Estimates, from a fitted model

For each compound: ML-estimated volume per atom [Å³]; ML-estimated bulk modulus K [GPa]
MnCdFeO4: 11.77 160
Ni0.5Zn1.5SiO4: 11.56 139
monoclinic KICS2O4F2 [P21/c, No. 14]: 18.88 12.2
LuNi3: 13.90 144
La0.62Y0.38TaO2N: 13.24 167
NaH16C6Se2NO3: 10.01 13.5
ZrMnP0.5As0.5: 15.66 133
KCeFe3GeSe7: 24.2 35.3
CsNb8SiO21F3: 13.53 130
ReH6C2SCl3: 14.71 9.9
orthorhombic TaS3NbO14 [Pna21, No. 33]: 13.90 31.4
hexagonal Tl(TeCr)3 [P63/m, No. 176]: 24.7 33.4
Zn2LiCI3N2: 25.5 21.0
HfNbMo: 18.63 173
Ge3Os: 16.40 151
FeH12Ge4ClO: 12.53 15.3